# Properties predicted by machine learning for known or invented materials (not first-principles results)

Compound  Symmetry  Method  Interband ε2 (2 eV)
Ca₂CuSn₂Rh  P6₃mc  ML-r²SCAN  15.6
InCu6O8I  Fm-3m  ML-r²SCAN  6.09
MgZnAl14  Amm2  ML-r²SCAN  18.8
Cu₂CoHf  P4/mmm  ML-r²SCAN  24.2
TiMo₄  C2/m  ML-r²SCAN  29.4
Ca₄Y₆SnP₂Rh₅  R3̄m  ML-r²SCAN  13.5
Y₃PtTi₂  Cmmm  ML-r²SCAN  17.1
Y₅CuAgBi  Fmmm  ML-r²SCAN  12.8
Dy₂Pd₂W  P4/mbm  ML-r²SCAN  19.8
NbPd₁₄Cu  P4/mmm  ML-r²SCAN  24.2
Ta5V3In2W3  P-3m1  ML-r²SCAN  26.0
Ta₃Si₂As  P6₃/mmc  ML-r²SCAN  22.7